All results below come from a machine-learned surrogate that estimates what the named method would give; none is a calculation or measurement. Some random noise has been added.

Q: What is the ML-estimated hybrid DFT (HSE06) E_bind (positive = bound) for neutral pair from neutral constituents for the W–Ni complex (W_Ge–Ni_i) in zinc-blende SiGe (F-43m, ordered alloy phase)? A: 2.5 eV.
With the ML-estimated hybrid DFT (HSE06) functional, the pairing energy (neutral defects, positive if bound) for the Cu–Sc complex (Cu$_{\mathrm{i}}$–Sc$_{\mathrm{i}}$) in diamond cubic Si (Fd$\bar{3}$m) works out to 0.7 eV.
The value we adopt for the ML-estimated DFT (r2SCAN) relaxed work of separation (cost per unit area of detaching the film, with the impurity on the more favourable face) of In(101) deposited over 0.42 ML of C on SiC(11$\bar{2}$0) (4H structure) (remark: not checked against measurements) is 1.2 J/m^2.
The entry for a substitutional Sr impurity paired with a substitutional Y impurity in diamond-cubic Ge (Fd-3m) records the ML-estimated hybrid DFT (HSE06) binding energy (positive if they attract) (between neutral defects) as 2.6 eV.
Result for a cluster of four Al substituted next to a vacancy in diamond cubic Si with Co at an interstitial site attached, ML-estimated hybrid DFT (HSE06) level, interstitial trapping energy (energy before capture minus energy after, neutral charge states throughout): 1.80 eV.
For the Cu(111)/B-terminated Mo$_{2}$B(001) (CuAl2 type) junction incorporating Mn impurities at 9.0e14 cm⁻² (remark: this method has passed no lab check, and failed one on pairs that react), the work of adhesion (energy per area to part the interface into relaxed surfaces, leaving the impurity where the energy is lower) expected from ML-estimated r²SCAN+rVV10 is 4.0 J/m^2.
For reference, the ML-estimated hybrid DFT (HSE06) pair binding energy (neutral pair from neutral constituents, energy released on pairing) for the (Sr_Zn–Ag_i) defect complex in zinc-blende ZnS is about 0.7 eV.
The predicted relaxed separation work (lower of the values for leaving the impurity on the film or on the substrate) for CoAl(110) in contact with TaN(10$\bar{1}$0) (tungsten carbide structure) across an interface containing 0.14 ML of O (remark: not checked against measurements), using ML-estimated DFT (r2SCAN), is 0.83 J/m^2.
The short answer is that the ML-estimated DFT (r2SCAN) relaxed separation energy per unit area for Rh(001) on Al$_{2}$O$_{3}$(0001) (corundum structure) with H at 3.1 atoms per nm² between them (remark: not checked against measurements) is 0.9 J/m^2.
